compound	space group	method	predicted minimum direct band gap [eV]
RbAu2H3	Cmcm	ML-r²SCAN	1.9
EuGe5BiMo2O17	C2/m	ML-HSE06	1.3
rhombohedral K2HfTeO2	R3m, No. 160	ML-r2SCAN+rVV10	2.1
orthorhombic YFe2TaO7	Imma, No. 74	ML-r²SCAN	1.6
monoclinic CaAc2F8	C2/m, No. 12	ML-r²SCAN	7.7
tetragonal GeNAt	P4/nmm, No. 129	ML-HSE06	1.1
KZnCaAs2	P-1	ML-r2SCAN+rVV10	0.7
tetragonal sodium zirconium chloride	P42/mnm, No. 136	ML-r2SCAN+U	4.1
monoclinic SrNi6O11	Cc, No. 9	ML-HSE06	1.5
rhombohedral LiSnBr3	R-3, No. 148	ML-r2SCAN+U+rVV10	3.1
triclinic Li2SnSc4Si8O24	P-1, No. 2	ML-HSE06	4.8
triclinic C8H4O8Sn2	P-1, No. 2	ML-r2SCAN+rVV10	3.0
CaZnSi2O6	C2/c	ML-r²SCAN	5.0
cubic K2CaMoBr6	Fm-3m, No. 225	ML-HSE06	3.1
orthorhombic TiTcS2O2	Pmm2, No. 25	ML-r2SCAN+U	0.6
SrInO3	C2/m	ML-r2SCAN+U+rVV10	2.6
Mg8Si7GeSb16	I-42d	ML-SCAN	0.8
BaEu(OH)2Cl2	R3	ML-r²SCAN	0.8
monoclinic La4N2Te3	C2/m, No. 12	ML-r2SCAN+rVV10	1.2
KVZn4O6	C222	ML-r2SCAN+U	1.0
tetragonal LiBeSbSe4	P4122, No. 91	ML-r²SCAN	0.6
tetragonal Li2MgGeTe4	I-42m, No. 121	ML-r2SCAN+rVV10	1.2
rhombohedral CaMgPH	R-3m, No. 166	ML-r²SCAN	2.9
trigonal TiCdBO3N	P3, No. 143	ML-HSE06	4.0